Approximate values: calculated results with some random noise added.

Our approximate DFT (r2SCAN) estimate of the metastable charge-state transition level (-/0) referenced to the VBM for a substitutional silicon impurity at the aluminum site complexed with a substitutional zirconium impurity at the aluminum site in corundum (Al$_{2}$O$_{3}$) is 6.70 eV.
Approximate hybrid DFT (HSE06) predicts the metastable charge-state transition level (0/+) referenced to the VBM for a substitutional calcium impurity at the zirconium site complexed with a substitutional lanthanum impurity at the zirconium site in monoclinic ZrO$_{2}$ (P2$_{1}$/c, No. 14) (remark: the host may rearrange around Ca_Zr–La_Zr(0)) to be 0.3 eV.
In the approximate DFT (r2SCAN) description of a substitutional carbon impurity at the oxygen site complexed with a substitutional carbon impurity at the oxygen site in sapphire (Al$_{2}$O$_{3}$) (remark: a level of C_O–C_O may be missing), the metastable charge-state transition level (3-/2-) referenced to the VBM is 5.61 eV.
Approximate hybrid DFT (HSE06) puts the metastable charge-state transition level (0/+) referenced to the VBM for F on O's site in α-quartz SiO2 (P3221) at about 5.15 eV.
We consider silicon on the nitrogen site complexed with oxygen in an interstitial position in β-Si$_{3}$N$_{4}$ (remark: Si_N–O_i can rearrange into a lower defect), for which the approximate hybrid DFT (HSE06) metastable charge-state transition level (-/0) referenced to the VBM is about 1.83 eV.
The approximate hybrid DFT (HSE06) prediction for the metastable charge-state transition level (4-/3-) referenced to the VBM of a substitutional zirconium impurity at the hafnium site complexed with a hafnium-site vacancy in o-HfO$_{2}$ (Pca2$_{1}$, No. 29) (remark: Zr_Hf–v_Hf(-4) may not be converged; Zr_Hf–v_Hf can rearrange into a lower defect) is 2.1 eV.
